Surrogate-model predictions

ML-predicted hybrid DFT (HSE06) predicts that Ta on Ga's site next to Zr on Ga's site in beta-Ga2O3 (C2/m) has a binding energy (positive if they attract) (between neutral defects) of 0.18 eV. estimated hybrid DFT (HSE06) predicts that a complex of a Br dopant on a Sb site and a Mg dopant on a Ga site in zinc-blende GaSb has a binding energy (positive if they attract) (between neutral defects) of 1.3 eV. estimated hybrid DFT (HSE06) gives a complex of an O dopant on a N site and the Li interstitial in wurtzite GaN a binding energy (positive if they attract) (O_N(+1) + Li_i(+1) → O_N–Li_i(+2)) of -0.55 eV. surrogate hybrid DFT (HSE06) predicts that a complex of a Ga dopant on a B site and a Ti dopant on a B site in c-BAs (remark: shallow levels aren't counted) has a transition level above valence band (+1/0) of 1.06 eV. ML-estimated DFT (r2SCAN) predicts that vanadium hopping between interstitial positions in rutile GeO2 (q=+3) has a migration barrier of 1.1 eV. ML-hybrid DFT (HSE06) gives a complex of a Ge dopant on an Al site and the Co interstitial in wurtzite AlN a binding energy (positive if they attract) (Ge_Al(+1) + Co_i(+1) → Ge_Al–Co_i(+2)) of -0.63 eV. surrogate hybrid DFT (HSE06) predicts that a complex of a Ca dopant on an In site and a Ga antisite on the Zn site in InGaZnO4 (P2/m) (an ordered alloy) has a binding energy (positive if they attract) (Ca_In(0) + Ga_Zn(+1) → Ca_In–Ga_Zn(+1)) of 0.05 eV. ML-predicted hybrid DFT (HSE06) predicts that a complex of a Cl dopant on an As site and a N dopant on an As site in zinc-blende GaAs (remark: shallow levels aren't counted) has a transition level above valence band (+2/+1) of 0.88 eV. ML-hybrid DFT (HSE06) gives Cu hopping between interstitial positions in 4H-SiC (q=+2) a migration barrier of 1.8 eV. ML-predicted hybrid DFT (HSE06) gives vacancy-assisted diffusion of substitutional I on O sites in bixbyite In2O3 (q=+3) a migration barrier of 2.36 eV. ML-hybrid DFT (HSE06) predicts that a complex of a B dopant on a Hf site and a Sn dopant on a Hf site in monoclinic HfO2 (P2_1/c) has a binding energy (positive if they attract) (B_Hf(-1) + Sn_Hf(0) → B_Hf–Sn_Hf(-1)) of 0.27 eV. ML-hybrid DFT (HSE06) predicts that interstitial O next to interstitial vanadium (V, which isn't a vacancy) in zinc-blende SiGe (F-43m) (an ordered alloy) has a binding energy (positive if they attract) (between neutral defects) of 0.57 eV. ML-hybrid DFT (HSE06) gives Na on B's site next to interstitial Cu in BN (F-43m) a binding energy (positive if they attract) (Na_B(-2) + Cu_i(+1) → Na_B–Cu_i(-1)) of 2.62 eV. ML-estimated hybrid DFT (HSE06) gives a complex of S on a lattice site and the Cr interstitial in Si-I (remark: shallow levels aren't counted) a transition level above valence band (+1/0) of 0.97 eV. surrogate hybrid DFT (HSE06) predicts that a complex of As on a lattice site and Ru on a lattice site in C (Fd-3m) has a binding energy (positive if they attract) (Fermi level at the valence band's top) of -2.43 eV. estimated hybrid DFT (HSE06) predicts that a complex of an As dopant on an O site and a Cl dopant on an O site in alpha-Al2O3 has a binding energy (positive if they attract) (between neutral defects) of 5.28 eV. surrogate hybrid DFT (HSE06) predicts that a complex of a vacant P site and the O interstitial in ZB InP has a binding energy (positive if they attract) (v_P(+3) + O_i(0) → v_P–O_i(+3)) of 0.75 eV. surrogate hybrid DFT (HSE06) predicts that a complex of a Cl dopant on an O site and an In dopant on a Ti site in rutile (TiO2) (remark: shallow levels aren't counted) has a transition level above valence band (+2/0) of 0.48 eV. estimated hybrid DFT (HSE06) gives a complex of the Cu interstitial and the K interstitial in monoclinic ZrO2 (P2_1/c) a binding energy (positive if they attract) (Cu_i(+3) + K_i(+1) → Cu_i–K_i(+4)) of -0.29 eV. surrogate hybrid DFT (HSE06) gives a complex of an Ag dopant on a Be site and a P dopant on an O site in alpha-BeO (remark: shallow levels aren't counted) a transition level above valence band (-1/-2) of 4.63 eV. ML-predicted hybrid DFT (HSE06) predicts that a complex of a Ti dopant on a Mg site and a Ti dopant on a Mg site in periclase (MgO) (remark: shallow levels aren't counted) has a transition level above valence band (+3/+2) of 2.56 eV. ML-hybrid DFT (HSE06) predicts that Mn hopping between interstitial positions in cuprite Cu2O (q=+1) has a migration barrier of 0.52 eV. surrogate hybrid DFT (HSE06) gives a complex of a Cu dopant on a Zn site and a Mn dopant on a Zn site in zincite (ZnO) a binding energy (positive if they attract) (Cu_Zn(0) + Mn_Zn(+2) → Cu_Zn–Mn_Zn(+2)) of 0.27 eV. ML-predicted hybrid DFT (HSE06) gives a complex of a P dopant on a Si site and the K interstitial in α-quartz SiO2 a binding energy (positive if they attract) (P_Si(-1) + K_i(+1) → P_Si–K_i(0)) of 2.17 eV.